A fitted model's guesses for possibly hypothetical materials (not calculations).

| compound | space group | system | method | remark | result |
|---|---|---|---|---|---|
| a-Ge0.16Sb0.16Te0.68 | - | - | ML-r2SCAN+D3 | a learned potential made the glass | formation energy per atom (ΔE_f) 0.04 eV/atom |
| Ba in the Cu matrix (T = 750 K) | - | - | ML-r²SCAN | - | ΔG_seg at grain boundaries -2.28 eV |
| N4PbSiZn2 | Pmn21 | (010) surface plane | ML-r²SCAN | - | IP 5.40 eV |
| Cu4Mo11Ni8Ti3 | P4/mmm | - | ML-PBEsol with spin–orbit coupling | - | room-temperature resistivity 29.9 μΩ cm |
| a-Si0.47Y0.45Ti0.08O1.775 | - | - | an ML model of a learned potential | - | ρ_mass 3.76 g/cm^3 |
| gold(001) on a Zr-terminated calcium zirconate (010) substrate | - | - | ML-r2SCAN+rVV10 with HSE06 band edges | - | Schottky barrier to the conduction band 2.83 eV |
| Tl6MgCl8 | Fm-3m | at 300 K | ML-r2SCAN+rVV10 | - | isotopically pure lattice thermal conductivity 0.43 W m⁻¹ K⁻¹ |
| CsI16Rb3Y4 | I4/mcm | - | ML-r²SCAN | - | static relative permittivity 7.9 |
| Ca8PdP5 | I-4 | - | ML-HSE06 | - | estimated electronic band gap 0.03 eV |
| K2O4U | I4/mmm | substitutional Nb impurity at the U site (NbU) | ML-HSE06 | further charges may be stable | charge-state transition level (+1/0) referenced to the VBM 1.52 eV |
| Mo3Si | P42/nbc | (110) surface plane | ML-r2SCAN+rVV10 | - | vacuum work function 4.62 eV |
| amorphous Si72Al28 oxynitride with 23% N | - | - | an ML model of a learned potential | - | ρ_mass 2.58 g/cm^3 |
| Co3Cu3OsP16Ru | R-3m | - | ML-r2SCAN+D4 | - | bulk modulus B_0 162 GPa |
| interface of SrTi0.75Sn0.25O3 with lead metastannate, pseudomorphic on CaGeO3(001) | - | - | an ML model of a dielectric-dependent hybrid with spin–orbit coupling | this method failed a lab check | CBM of PbSnO3 relative to SrSn0.25Ti0.75O3 0.07 eV |
| (Ir,Ta)O_x-inserted amorphous SiO2/HfO2 (inserted cations: 75% Ir, 25% Ta) | - | - | ML-r²SCAN | a learned potential made the glass; this method failed a lab check; the HfO2 is largely crystalline | ΔV_th -0.381 V |
| Sr8AuAl2 | C2/m | - | ML-r²SCAN | - | ΔE_f -0.20 eV/atom |
| corundum-type In2S3 | - | In diffusion via vacancies, ion charge: 3, path: the easiest | ML-r2SCAN on a learned potential's paths | - | E_m 1.15 eV |
| Au3La2Sb | Pmm2 | - | ML-GGA-PBEsol | - | estimated electronic band gap 0.00 eV |
| La3N3STi | P2/m | - | ML-r²SCAN | - | estimated electronic band gap 0.00 eV |
| Rb4La3Hf6Ga5O26 | I-42d | (001) surface | ML-r²SCAN | - | γ_surf 0.89 J/m^2 |
| a-Ti0.74W0.26O2.26 | - | - | ML-r2SCAN with HSE06's shift | a learned potential made the glass; this method failed a lab check | estimated optical gap E_opt from Tauc extrapolation 3.97 eV |
| Ga | I41/amd | zirconium dissolved at low concentration | ML-r²SCAN | - | solution energy referenced to the solute's elemental chemical potential -1.09 eV |
| LaY2 | I-4 | (105) surface plane | ML-RPBE | - | adsorption energy of atomic sulfur at the GGA-RPBE level -3.70 eV |
| monolayer indium monoselenide in contact with nickel disilicide (110) | - | - | ML-r2SCAN+rVV10 | - | unrelaxed work of separation W_sep 0.33 J/m^2 |
| Ag8CoF28Mg3Sc4 | P-1 | - | ML-r²SCAN | - | estimated electronic band gap 1.46 eV |
| Al2Mo3O12 | Pbcn | substitutional N impurity at the O site (NO) | ML-r2SCAN with HSE06 band edges | further charges may be stable | charge-state transition level (0/-1) referenced to the VBM 2.49 eV |
| Co0.48Hf0.32Nb0.2 metallic glass | - | - | ML-r²SCAN | a learned potential made the glass; the modulus is about 15% above a fully relaxed glass's | tensile modulus 118 GPa |
| bilayer HfZrS6 | - | - | ML-r2SCAN+rVV10 | this method failed a lab check | work of separation 0.325 J/m^2 |
| AsPdTh | Pnma | (210) surface plane | ML-r²SCAN | - | vacuum work function 3.38 eV |
| Bi2PbS4 | P-6 | (11-21) surface plane | ML-r²SCAN | - | γ_surf 0.32 J/m^2 |
| monolayer phosphorene in contact with ruthenium dioxide (110) | - | - | ML-r2SCAN+rVV10 | - | unrelaxed work of separation W_sep 2.14 J/m^2 |
| SnTa2 | I4/mcm | (101) surface plane | ML-r²SCAN | - | γ_surf 1.61 J/m^2 |